Estimates, from a fitted model

# ML-estimated refractive index; ML-estimated hardness [GPa]; ML-estimated bulk modulus [gigapascals]; ML-estimated band gap [electronvolts]
Ca2SrAs2(H2O5)2 1.7, 3.7, 67, 5.28
Ca3Co2Si3O12 1.9, 15, 160, 3.25
KSrScSi1.25Ge0.75O7 1.7, 7.3, 90, 5.60
RbY(MoO4)2 1.9, 3.6, 51, 3.79
Ca5Ge2O8F2 1.7, 6.2, 90, 5.83
AlFeF4 (Pnma) 1.5, 5.0, 90, 4.71
Rb2Cu2Se3O12 1.7, 3.1, 30, 2.69
BaLiCl3 1.7, 0.61, 35, 7.90
Sr3LaGdO6 1.9, 5.3, 100, 4.95
Sm2C2O7 1.8, 4.6, 110, 5.96
BaTi(GeO3)3 1.8, 7.1, 100, 3.93
K2Sr(CO3)2 1.6, 2.1, 41, 6.37
Zn2PbI4 2.4, 0.80, 16, 2.53
CaYPO5 1.7, 6.1, 110, 6.94
Ga1.6Cr1.4O4 2.1, 13, 190, 2.80
MnTl2F6 1.7, 1.5, 26, 2.97